# Predictions of a model fitted to DFT

At the ML-DFT-r2SCAN level, rhombohedral Ni5Ge3 (R-3) shows a resistivity times mean free path along best axis of 14.2 ×10⁻¹⁶ Ω m². According to ML-DFT-r2SCAN, monoclinic Sr2Cr4Mg3N3 (C2/c) has a resistivity times mean free path along best axis of 37.6 ×10⁻¹⁶ Ω m². At the ML-DFT-r2SCAN level, monoclinic Sr4Si2Sn5 (C2/m) shows a resistivity times mean free path along best axis of 24.4 ×10⁻¹⁶ Ω m². At the ML-DFT-r2SCAN level, tetragonal Ti3Os2Mg (P4/mmm) shows a resistivity times mean free path along best axis of 26.8 ×10⁻¹⁶ Ω m². According to ML-DFT-r2SCAN, Mn3NiSe6 (R3) has a resistivity times mean free path along best axis of 41.2 ×10⁻¹⁶ Ω m². According to ML-DFT-r2SCAN, trigonal Mg5Zr7Cr4Cd14Pd4 (P3m1) has a resistivity times mean free path along best axis of 23.3 ×10⁻¹⁶ Ω m². At the ML-DFT-r2SCAN level, tetragonal HfMg4Nb7Rh12 (I-42m) shows a resistivity times mean free path along best axis of 12.0 ×10⁻¹⁶ Ω m². According to ML-DFT-r2SCAN, ZrVGeN (P-3m1) has a resistivity times mean free path along best axis of 13.2 ×10⁻¹⁶ Ω m². According to ML-DFT-r2SCAN, SrCa7Sb16Rh24 (C2/m) has a resistivity times mean free path along best axis of 18.2 ×10⁻¹⁶ Ω m². According to ML-DFT-r2SCAN, triclinic MgZr8Ge7Rh16 (P-1) has a resistivity times mean free path along best axis of 11.1 ×10⁻¹⁶ Ω m². At the ML-DFT-r2SCAN level, rhombohedral AsPt3Rh2Au12 (R-3) shows a resistivity times mean free path along best axis of 14.5 ×10⁻¹⁶ Ω m². At the ML-DFT-r2SCAN level, orthorhombic Zr3ScTi2Cr8Os4 (Pnc2) shows a resistivity times mean free path along best axis of 19.4 ×10⁻¹⁶ Ω m². At the ML-DFT-r2SCAN level, monoclinic Pd2IrIn4 (C2/m) shows a resistivity times mean free path along best axis of 11.0 ×10⁻¹⁶ Ω m². According to ML-DFT-r2SCAN, trigonal Zr6TaZn2Cu2Te (P-3m1) has a resistivity times mean free path along best axis of 18.7 ×10⁻¹⁶ Ω m². At the ML-DFT-r2SCAN level, monoclinic Sr3CoCu (P21/m) shows a resistivity times mean free path along best axis of 33.0 ×10⁻¹⁶ Ω m². According to ML-DFT-r2SCAN, tetragonal CaAu3As (I4mm) has a resistivity times mean free path along best axis of 15.8 ×10⁻¹⁶ Ω m². According to ML-DFT-r2SCAN, rhombohedral Ba2Sr8ScZn2 (R3m) has a resistivity times mean free path along best axis of 57.8 ×10⁻¹⁶ Ω m². At the ML-DFT-r2SCAN level, rhombohedral La2PdCo2 (R-3m) shows a resistivity times mean free path along best axis of 25.1 ×10⁻¹⁶ Ω m². At the ML-DFT-r2SCAN level, hexagonal CaMn4Ni6 (P-6m2) shows a resistivity times mean free path along best axis of 13.9 ×10⁻¹⁶ Ω m². According to ML-DFT-r2SCAN, monoclinic Ba3Cu4Ti4 (C2/m) has a resistivity times mean free path along best axis of 24.1 ×10⁻¹⁶ Ω m². According to ML-DFT-r2SCAN, orthorhombic MgV4 (Immm) has a resistivity times mean free path along best axis of 12.9 ×10⁻¹⁶ Ω m². At the ML-DFT-r2SCAN level, hexagonal Cr2Sb (P-62m) shows a resistivity times mean free path along best axis of 15.4 ×10⁻¹⁶ Ω m². According to ML-DFT-r2SCAN, HfB6Ir (P4/mmm) has a resistivity times mean free path along best axis of 13.1 ×10⁻¹⁶ Ω m². At the ML-r²SCAN+rVV10 level, monoclinic AgSi5Te6 (C2/m) shows a resistivity times mean free path along best axis of 25.8 ×10⁻¹⁶ Ω m². At the ML-DFT-r2SCAN level, tetragonal Pt5AuZn6 (P4mm) shows a resistivity times mean free path along best axis of 9.6 ×10⁻¹⁶ Ω m². According to ML-DFT-r2SCAN, orthorhombic NiPd6Cu2 (Fmmm) has a resistivity times mean free path along best axis of 8.8 ×10⁻¹⁶ Ω m². According to ML-DFT-r2SCAN, ZrCu (Pnma) has a resistivity times mean free path along best axis of 18.7 ×10⁻¹⁶ Ω m². According to ML-DFT-r2SCAN, tetragonal BaPtCuSb2 (P4/nmm) has a resistivity times mean free path along best axis of 18.0 ×10⁻¹⁶ Ω m². According to ML-DFT-r2SCAN, monoclinic VZrRh4 (C2/m) has a resistivity times mean free path along best axis of 10.0 ×10⁻¹⁶ Ω m². At the ML-DFT-r2SCAN level, rhombohedral Ta6Cr5Fe3Si10 (R3c) shows a resistivity times mean free path along best axis of 45.3 ×10⁻¹⁶ Ω m². At the ML-DFT-r2SCAN level, tetragonal Y2GaAgC (P4/mmm) shows a resistivity times mean free path along best axis of 14.3 ×10⁻¹⁶ Ω m². According to ML-DFT-r2SCAN, orthorhombic Mg3Sc6Ga2Co2Au2 (Cmce) has a resistivity times mean free path along best axis of 18.8 ×10⁻¹⁶ Ω m².